Machine-learning estimates for materials that may not exist (not first-principles results)

When the ZrC(100)/monolayer InSe contact is calculated with ML-r2SCAN+rVV10, the unrelaxed work of separation W_sep is 0.48 J/m^2. When the As(0001)/monolayer Sb2Te3 contact is calculated with ML-r2SCAN+rVV10, the unrelaxed work of separation W_sep is 0.29 J/m^2.